Crystal, Symmetry, Method, Result
Pd₂ZnSb, Pmmn, ML-r2SCAN, reflectance (450 nm) 51.7 %
Fm3̄m LiF(100)/P6₃/mmc BN(0001) junction, -, ML-r2SCAN+rVV10, interface dipole -0.10 eV
Cu₆Ga₆In, Immm, ML-r2SCAN, lowest plasma frequency 6.10 eV
Ti₄Os₅Al, P4/mmm, ML-r2SCAN, Debye temperature of the mean phonon frequency 408 K